Machine-learning estimates, not calculations

estimated r2SCAN+rVV10 predicts that P63/mmc Zr(0001) on R-3m BaSiF6(11-20) (remark: this method failed a lab check: work of separation) has a work per unit area to separate the interface into two free surfaces of 0.81 J m⁻².
estimated r2SCAN+rVV10 gives GaSe(0001) (P63/mmc)/tetragonal Tb2O2Te(101) a work per unit area to separate the interface into two free surfaces of 0.4 J m⁻².
estimated r2SCAN+rVV10 gives fluorite ThO2(111)/orthorhombic Al4CO4(110) a work per unit area to separate the interface into two free surfaces of 1.32 J m⁻².
estimated r2SCAN+rVV10 gives cubic FeRh(110)/monoclinic ScTaO4(110) (remark: this method failed a lab check: work of separation) a work per unit area to separate the interface into two free surfaces of 1.36 J m⁻².